According to ML-r²SCAN, the full-Heusler Ni2TiSn (211) surface has a surface energy per unit area of 1.8 J/m².